{"compound": "ScAl3N4", "space_group": "Cm", "system": "Cu at an interstitial site", "method": "an ML model of the study of a defect (r²SCAN, against HSE06's band edges, with one trapped carrier's self-interaction removed)", "remark": "further charges may be stable", "E_f(defect) at EF = (EV + EC)/2 for the most favorable chemical potentials [eV]": 3.27}
{"compound": "a-Ni16P17Si8Zr59", "method": "ML-DFT-r2SCAN", "remark": "a learned potential made the glass", "per-atom formation energy [eV atom⁻¹]": -0.71}
{"compound": "Ge7H7ClCuN", "space_group": "R3m", "method": "ML-r²SCAN+rVV10", "average electron effective mass [m₀]": 0.37}
{"compound": "GeSnF6", "space_group": "P2/c", "method": "ML-r²SCAN+rVV10", "hole effective mass [m₀]": 2.51}